Q: What does ML-DFT-r2SCAN give for Ta$_{2}$IrH$_{2}$(01-11) surface (P-3m1)?
A: The E$_{surf}$ is 1.52 J m-2.

Task: estimate the ML-HSE06 with spin–orbit coupling result for GaAs0.9375Sb0.0625/Cd0.1875Mg0.8125S on In0.32Ga0.68As(110) (remark: this method failed a lab check).
Answer: electron barrier from the first layer into the second layer 0.53 eV

Q: What does ML-HSE06 with spin–orbit coupling give for Al0.3125Ga0.6875P0.8125Sb0.1875/GaP on AlAs0.5P0.5(110) (remark: this method failed a lab check)?
A: The hole barrier from the first layer into the second layer is 0.21 eV.

Q: What does ML-DFT-HSE06 give for antisite oxygen on the fluorine sublattice (O$_\text{F}$) in MgAl(BO$_{3}$)F$_{2}$ (P6$_{3}$/m) (remark: further charges may be stable)?
A: The ε(0/-1) − E$_{v}$ is 2.97 eV.

Q: What does ML-DFT-r2SCAN give for Ba$_{4}$P$_{2}$O (I4/mmm)?
A: The r2SCAN electronic dielectric constant is 7.28.

Task: estimate the ML-r2SCAN+rVV10 result for the monolayer WS$_{2}$/NiSi$_{2}$(110) interface.
Answer: work of adhesion W$_{adh}$ for rigid separation 0.36 J m-2

Task: estimate the ML-DFT-r2SCAN result for amorphous Fe$_{36}$Co$_{26}$Mg$_{21}$Zr$_{17}$ (at.%) (remark: a learned potential made the glass).
Answer: density 6.15 g/cm3

Task: estimate the ML-DFT-r2SCAN result for Li$_{2}$HfBr$_{6}$ (Pc).
Answer: r2SCAN electronic dielectric constant 3.54

Task: estimate the ML-r2SCAN on a learned potential's paths result for V$_\text{Na}$ migration in Na$_{2}$BiPaO$_{6}$ (P3$_{2}$21) (ion charge: 2, path: the easiest).
Answer: migration barrier 0.91 eV

Q: What does ML-DFT-r2SCAN give for the gold–vanadium anti-site defect pair in VAu$_{4}$ (I4/m) (charge: 0)?
A: The total energy change on exchanging the positions of two nearby atoms is 0.56 eV.

Task: estimate the ML-HSE06 with spin–orbit coupling result for AlAs0.5Sb0.5/GaAs on Ge(110) (remark: this method failed a lab check).
Answer: hole barrier from the first layer into the second layer 0.24 eV

Task: estimate the ML-DFT-r2SCAN result for HfNb$_{2}$Mo$_{3}$ (P4/mmm).
Answer: compression modulus 198 GPa